Estimates, from a fitted model

Keep in mind that the ML-estimated band gap of LaCoSe3 is 0.40 eV.
Sample: Mg2GaAgSe4. Known ML-estimated fundamental gap: 2.5 eV.